Rough figures, taken from calculations and perturbed at random.

The approximate HSE06 prediction for the E$_{bind}$ (($\mathrm{Mg_{Si}}$–$\mathrm{vanadium_{Si}}$)$^{•}$ formed from $\mathrm{Mg_{Si}}^{×}$ + $\mathrm{vanadium_{Si}}^{•}$, positive = bound) of Mg on Si's site next to vanadium (V, which isn't a vacancy) on Si's site in 4H-SiC (P63mc) is 0.52 eV.
At the approximate HSE06 level, the E$_{bind}$ (($\mathrm{Pt_{Si}}$–$\mathrm{Na_{i}}$)$^{×}$ formed from $\mathrm{Pt_{Si}}$′ + $\mathrm{Na_{i}}^{•}$, positive = bound) for a platinum–sodium defect pair ($\mathrm{Pt_{Si}}$–$\mathrm{Na_{i}}$) in diamond cubic Si (Fd-3m, cubic) is about 0.64 eV.
Density functional theory with approximate HSE06 puts the E$_{bind}$ (($\mathrm{C_{Al}}$–$\mathrm{Ge_{Al}}$)$^{×}$ formed from $\mathrm{C_{Al}}$′ + $\mathrm{Ge_{Al}}^{•}$, positive = bound) for a carbon–germanium defect pair (CAl–GeAl) in alpha-Al$_2$O$_3$ at about 0.98 eV.
Approximate r2SCAN predicts the E$_{bind}$ (($\mathrm{C_{O}}$–$\mathrm{Ge_{Zr}}$)′′ formed from $\mathrm{C_{O}}$′′ + $\mathrm{Ge_{Zr}}^{×}$, positive = bound) for a carbon–germanium defect pair (CO–GeZr) in monoclinic O$_2$Zr (P2$_1$/c, monoclinic) to be 1.26 eV.
In the approximate HSE06 description of interstitial F next to interstitial F in 4H-SiC (P63mc) (remark: the host may rearrange around F_i–F_i(+2)), the E$_{bind}$ (E$_F$ at the VBM, positive = bound) is 1.7 eV.
